formula, space group, system, theory, remark, result
Y₂Ni₆H(110) surface, Fm3̄m, -, ML-r2SCAN, -, electron work function 3.7 eV
TiN(001) on top of Si₃N₄(0001) (β-silicon nitride type), -, -, ML-r2SCAN+rVV10 with HSE06 band edges, -, barrier height ΦBn 3.4 eV
U₂HN(101̄4) surface, R3̄m, -, ML-r2SCAN, -, E_ads(O) from r2SCAN -2.4 eV
TiMoCo₄Zn₂(111) surface, P4/mmm, -, ML-PBEsol, -, surface energy σ 2.7 J m⁻²
LaZn₄V₂, I4/mmm, -, ML-r2SCAN, -, estimated electronic band gap 0.0 eV
Fr2U3O8(SO3)2, P42/m, -, ML-r2SCAN, -, me* 37 m₀
PbHf0.25Sn0.75O3/SrZr0.75Sn0.25O3 on NaTa0.75Nb0.25O3(001), -, -, an ML model of a dielectric-dependent hybrid + SOC, this method failed a lab check, conduction band discontinuity ΔEc (positive if higher in SrZr₀.₇₅Sn₀.₂₅O₃) 2.0 eV
Sr₁₂Ag₄PdPtN₂, P4/mmm, -, ML-r2SCAN, -, estimated electronic band gap 0.0 eV
AgCu2NbSe4, P-42m, -, ML-HSE06, -, estimated electronic band gap 2.1 eV
Si₂CN₄(100) covered by PbS(100), -, -, ML-r2SCAN+rVV10, this method failed a lab check, work of separation (WoS) 0.7 J m⁻²
AgGaS₂(101) covered by PdGe(101), -, -, ML-r2SCAN+rVV10, this method failed a lab check, work of separation (WoS) 1.2 J m⁻²
platinum (Pt), Im3̄m, isolated Ni solute atom, ML-r2SCAN, -, enthalpy of solution from the pure element -0.4 eV
Ge₀.₈₇₅Si₀.₁₂₅/Mg₀.₉₃₇₅Cd₀.₀₆₂₅S heterojunction (substrate: GaAs₀.₁₈₇₅P₀.₈₁₂₅(110)), -, -, ML-HSE06 + SOC, this method failed a lab check, valence band discontinuity ΔEv (positive if higher in Si₀.₁₂₅Ge₀.₈₇₅) 2.5 eV
ruthenium(IV) sulfide (RuS₂), Pa3̄, "(111) slab, from the bulk band edges", ML-HSE06, -, ionization energy 7.0 eV
Zn₂Sn₂As₃P, Cc, -, ML-r2SCAN, -, r2SCAN-BTE orientationally averaged lattice thermal conductivity at room temperature in the isotopically pure limit 18 W/(m K)
SrCeN₂(101̄4) surface, R3̄m, -, ML-r2SCAN+rVV10, -, ionization energy 3.1 eV